These calculated values have been blurred a little, so none is exact

## 2H-MoS2, Re_Mo–O_S pair
approximate HSE06 hybrid DFT results
remark: the donor level of Re_Mo is probably too deep
association energy for O_S^0 + Re_Mo^+1 → (O_S-Re_Mo)^+1 (> 0 is attractive): -0.2 eV

## CdTe, v_Cd–Cl_Te pair
approximate HSE06 hybrid DFT results
association energy for neutral pair from neutral constituents (> 0 is attractive): 1.96 eV

## alpha-quartz SiO2 [P3221], C on Si's site next to Mg on Si's site
approximate HSE06 hybrid DFT results
remark: C_Si–Mg_Si can rearrange into a lower defect; some electrons of C_Si(-2) may be the host's own; the host may rearrange around C_Si(-2)
association energy for Fermi energy at the conduction band edge (> 0 is attractive): 0.34 eV

## 2H-WSe2 [#194], H_i–Cl_Se pair
approximate HSE06 hybrid DFT results
association energy for Cl_Se^0 + H_i^0 → (Cl_Se-H_i)^0 (> 0 is attractive): 1.44 eV

## corundum (Al2O3), C_O–C_Al pair
approximate HSE06 hybrid DFT results
remark: a level of C_Al–C_O may be missing
association energy for C_Al^+1 + C_O^-1 → (C_Al-C_O)^0 (> 0 is attractive): 4.15 eV

## monoclinic HfO2 [P21/c], Mg on Hf's site next to Y on Hf's site
approximate HSE06 hybrid DFT results
association energy for neutral pair from neutral constituents (> 0 is attractive): 0.53 eV

## GaN, v_Ga–Ca_Ga pair
approximate HSE06 hybrid DFT results
remark: Ca_Ga–v_Ga(+2) can rearrange into a lower defect; the host may rearrange around Ca_Ga–v_Ga(+2); Ca_Ga–v_Ga can rearrange into a lower defect
association energy for Ca_Ga^+1 + v_Ga^+1 → (Ca_Ga-v_Ga)^+2 (> 0 is attractive): 2.74 eV

## rhombohedral LaAlO3 [#167], v_O–v_La pair
approximate HSE06 hybrid DFT results
association energy for v_La^-3 + v_O^+1 → (v_La-v_O)^-2 (> 0 is attractive): 0.64 eV

## wurtzite AlN [P63mc], S on N's site next to Zr on Al's site
approximate HSE06 hybrid DFT results
association energy for S_N^0 + Zr_Al^-1 → (S_N-Zr_Al)^-1 (> 0 is attractive): 0.85 eV

## Si, H_i–B_Si pair
approximate HSE06 hybrid DFT results
association energy for B_Si^-1 + H_i^+1 → (B_Si-H_i)^0 (> 0 is attractive): 0.82 eV

## monoclinic ZrO2 [#14], v_O–Mg_Zr pair
approximate HSE06 hybrid DFT results
association energy for neutral pair from neutral constituents (> 0 is attractive): 6.53 eV

## cubic Y2O3, v_O–Zr_Y pair
approximate HSE06 hybrid DFT results
association energy for Zr_Y^+1 + v_O^+1 → (Zr_Y-v_O)^+2 (> 0 is attractive): -0.47 eV

## tetragonal SrTiO3, v_O–Al_Ti pair
approximate HSE06 hybrid DFT results
remark: sensitive to the host's soft mode; the perfect host can distort, which the reference lacks
association energy for Fermi energy at the conduction band edge (> 0 is attractive): -0.07 eV

## 4H-SiC, N_i–C_Si pair
approximate HSE06 hybrid DFT results
remark: C_Si–N_i(+2) can rearrange into a lower defect; the host may rearrange around C_Si–N_i(+2); C_Si–N_i can rearrange into a lower defect; N_i can rearrange into a lower defect
association energy for C_Si^0 + N_i^+2 → (C_Si-N_i)^+2 (> 0 is attractive): 3.15 eV

## wurtzite ZnO [P63mc], Mg on Zn's site next to Mg on Zn's site
approximate HSE06 hybrid DFT results
association energy for Mg_Zn^0 + Mg_Zn^0 → (Mg_Zn-Mg_Zn)^0 (> 0 is attractive): -0.4 eV

## GaSb, Ga_Sb–Be_Ga pair
approximate HSE06 hybrid DFT results
association energy for Be_Ga^-1 + Ga_Sb^-2 → (Be_Ga-Ga_Sb)^-3 (> 0 is attractive): -1.2 eV

## ordered Hf0.5Zr0.5O2 [#7], H_i–Y_Hf pair, ordered alloy
approximate HSE06 hybrid DFT results
association energy for Y_Hf^-1 + H_i^-1 → (Y_Hf-H_i)^-2 (> 0 is attractive): 0.25 eV

## monoclinic Ga2O3, Zr_Ga–Si_Ga pair
approximate HSE06 hybrid DFT results
association energy for neutral pair from neutral constituents (> 0 is attractive): 0.34 eV

## A-La2O3, H_i–H_i pair
approximate HSE06 hybrid DFT results
association energy for H_i^+1 + H_i^+1 → (H_i-H_i)^+2 (> 0 is attractive): 0.42 eV

## hafnon (HfSiO4), Ti_Hf–B_Si pair
approximate HSE06 hybrid DFT results
association energy for neutral pair from neutral constituents (> 0 is attractive): 0.39 eV

## α-SnO [#129], v_O–N_O pair
approximate HSE06 hybrid DFT results
association energy for neutral pair from neutral constituents (> 0 is attractive): 0.33 eV

## beta-Si3N4 [P63/m], Ge on Si's site next to interstitial H
approximate HSE06 hybrid DFT results
remark: some electrons of Ge_Si–H_i(-3) may be the host's own
association energy for Ge_Si^-2 + H_i^-1 → (Ge_Si-H_i)^-3 (> 0 is attractive): -0.31 eV

## InGaZnO4 [P2/m], Hf on In's site next to a vacancy of Ga, an ordered alloy
approximate HSE06 hybrid DFT results
remark: Hf_In–v_Ga(+3) can rearrange into a lower defect; the host may rearrange around Hf_In–v_Ga(+3); Hf_In–v_Ga can rearrange into a lower defect; the host may rearrange around v_Ga(0); v_Ga can rearrange into a lower defect
association energy for Hf_In^+1 + v_Ga^0 + 2 h⁺ → (Hf_In-v_Ga)^+3 (> 0 is attractive): 1.35 eV

## rutile GeO2, v_O–N_O pair
approximate HSE06 hybrid DFT results
association energy for Fermi energy at mid-gap (> 0 is attractive): 1.02 eV

## C [Fd-3m], Si on C's site next to Sn on C's site
approximate HSE06 hybrid DFT results
association energy for neutral pair from neutral constituents (> 0 is attractive): -3.27 eV

## GaAs, Ga_As–Cu_Ga pair
approximate HSE06 hybrid DFT results
remark: Cu_Ga–Ga_As(+2) can rearrange into a lower defect; Cu_Ga–Ga_As can rearrange into a lower defect
association energy for Cu_Ga^0 + Ga_As^+1 + h⁺ → (Cu_Ga-Ga_As)^+2 (> 0 is attractive): 2.31 eV

## cubic Sc2O3 [Ia-3], vacancy of O next to a vacancy of O
approximate HSE06 hybrid DFT results
association energy for v_O^0 + v_O^+1 → (v_O-v_O)^+1 (> 0 is attractive): 0.49 eV

## ZrSiO4 [I41/amd], P on Si's site next to P on Si's site
approximate HSE06 hybrid DFT results
association energy for P_Si^+1 + P_Si^+1 → (P_Si-P_Si)^+2 (> 0 is attractive): -0.41 eV

## ZnSe, N_Se–Li_Zn pair
approximate HSE06 hybrid DFT results
remark: the host may rearrange around Li_Zn–N_Se(+1)
association energy for Fermi energy at the valence band edge (> 0 is attractive): 1.06 eV

## InP, Si_In–Mg_In pair
approximate HSE06 hybrid DFT results
association energy for neutral pair from neutral constituents (> 0 is attractive): 1.4 eV